Estimated by a model fitted to DFT

Calculations on the aluminum(001)/La-terminated X1 oxyorthosilicate-structured lanthanum oxyorthosilicate (010) interface with ML-estimated r2SCAN+rVV10 (remark: this method failed a lab check: a work of adhesion's change between two substrates) yield a work of separation of 1.1 J/m². With ML-estimated r2SCAN+rVV10, we obtain for R-3m Y2C(0001) on Immm V3B4(001) a work of separation of 2.8 J/m². With ML-estimated r2SCAN+rVV10, we obtain for zirconium monosulfide (001) (P4/nmm) with a LiZn(110) (Fd-3m) overlayer a work of separation of 0.9 J/m². Calculations on Fm-3m LaTe(100) on Pm-3m Ti3InN(100) with ML-estimated r2SCAN+rVV10 yield a work of separation of 1.3 J/m². Calculations on Fm-3m Cs2ZrCl6(100) on Pnna GeAsSe(001) with ML-estimated r2SCAN+rVV10 yield a work of separation of 0.2 J/m². With ML-estimated r2SCAN+rVV10, we obtain for the magnesium(0001)/cubic perovskite-structured potassium tantalate (110) interface (remark: this method failed a lab check: a work of adhesion's change between two substrates) a work of separation of 1 J/m². Calculations on praseodymium dihydride (110) (Fm-3m) with a NbPd3(112) (I4/mmm) overlayer with ML-estimated r2SCAN+rVV10 yield a work of separation of 2.3 J/m². With ML-estimated r2SCAN+rVV10, we obtain for the silver(001)/rhombohedral trifluoride-structured aluminum fluoride (10−10) interface (remark: this method failed a lab check: a work of adhesion's change between two substrates) a work of separation of 0.3 J/m². With ML-estimated r2SCAN+rVV10, we obtain for LiPd(10-11) (P-6m2) with a Ti2GaC(0001) (P63/mmc) overlayer a work of separation of 3.4 J/m². Calculations on NbRuSb(110) (F-43m) with a barium bismuthate (111) (C2/m) overlayer with ML-estimated r2SCAN+rVV10 yield a work of separation of 3.2 J/m². Calculations on calcium tungstate (101) (I41/a) with a silver(111) (Fm-3m) overlayer with ML-estimated r2SCAN+rVV10 (remark: this method failed a lab check: work of separation) yield a work of separation of 0.5 J/m². With ML-estimated r2SCAN+rVV10, we obtain for lead fluorobromide (001) (P4/nmm) with an yttrium sesquicarbide (100) (I-43d) overlayer (remark: this method failed a lab check: work of separation) a work of separation of 1.1 J/m². Calculations on palladium(100) (Fm-3m) with a palladium ditelluride (0001) (P-3m1) overlayer with ML-estimated r2SCAN+rVV10 yield a work of separation of 2.5 J/m². With ML-estimated r2SCAN+rVV10, we obtain for chromium dioxide (110) (P42/mnm) with a palladium(100) (Fm-3m) overlayer a work of separation of 1.8 J/m². With ML-estimated r2SCAN+rVV10, we obtain for Ba2NF(01-12) (R-3m) with a digallium pentatelluride (100) (I4/m) overlayer a work of separation of 0.6 J/m². With ML-estimated r2SCAN+rVV10, we obtain for niobium monoboride (010) (Cmcm) with a niobium nitride (10-12) (P-6m2) overlayer a work of separation of 4.2 J/m². Calculations on Pm-3m MgAg(100) on P21/c MoO2(010) with ML-estimated r2SCAN+rVV10 yield a work of separation of 2 J/m². With ML-estimated r2SCAN+rVV10, we obtain for NaInSe2(10-14) (R-3m) with a cadmium germanium arsenide (100) (I-42d) overlayer a work of separation of 0.6 J/m². With ML-estimated r2SCAN+rVV10, we obtain for the lead(001)/bismite-structured bismuth oxide (010) interface (remark: this method failed a lab check: a work of adhesion's change between two substrates) a work of separation of 0.4 J/m². With ML-estimated r2SCAN+rVV10, we obtain for V3Sn(110) (Pm-3n) with a chromium(100) (Im-3m) overlayer a work of separation of 4.3 J/m². Calculations on barium zirconate (100) (Pm-3m) with a potassium magnesium fluoride (100) (Pm-3m) overlayer with ML-estimated r2SCAN+rVV10 yield a work of separation of 0.8 J/m². With ML-estimated r2SCAN+rVV10, we obtain for AlGaAs2(001) (P-4m2) [zincblende (100)] with a tantalum(111) (Im-3m) overlayer (remark: this method failed a lab check: work of separation) a work of separation of 3.4 J/m². Calculations on scandium trialuminide (100) (Pm-3m) with a tin(110) (I41/amd) overlayer with ML-estimated r2SCAN+rVV10 yield a work of separation of 1.8 J/m². With ML-estimated r2SCAN+rVV10, we obtain for Co2MnGe(111) (Fm-3m) with a niobium gallium carbide (0001) (P63/mmc) overlayer a work of separation of 5.2 J/m². Calculations on yttrium fluoride (010) (Pnma) with a dizirconium silicide (101) (I4/mcm) overlayer with ML-estimated r2SCAN+rVV10 (remark: this method failed a lab check: work of separation) yield a work of separation of 0.9 J/m². With ML-estimated r2SCAN+rVV10, we obtain for lanthanum copper oxysulfide (102) (P4/nmm) with a sodium sulfide (111) (Fm-3m) overlayer a work of separation of 0.5 J/m². With ML-estimated r2SCAN+rVV10, we obtain for thulium(0001) (P63/mmc) with a dititanium carbide (111) (Fd-3m) overlayer a work of separation of 3.6 J/m². Calculations on phosphorus(010) (Cmce) with a barium germanate (001) (P212121) overlayer with ML-estimated r2SCAN+rVV10 yield a work of separation of 0.4 J/m². Calculations on Fd-3m YPt2(110) on Fm-3m CaF2(110) with ML-estimated r2SCAN+rVV10 (remark: this method failed a lab check: work of separation) yield a work of separation of 1 J/m². With ML-estimated r2SCAN+rVV10, we obtain for niobium diarsenide (001) (C2/m) with a silver(110) (Fm-3m) overlayer a work of separation of 1.9 J/m². Calculations on sodium chloride (110) (Fm-3m) with a NbRu(101) (P4/mmm) overlayer with ML-estimated r2SCAN+rVV10 (remark: this method failed a lab check: work of separation) yield a work of separation of 0.8 J/m². With ML-estimated r2SCAN+rVV10, we obtain for cadmium telluride (111)B (F-43m) with a Pm(0001) (P63/mmc) overlayer (remark: this method failed a lab check: work of separation) a work of separation of 1.9 J/m².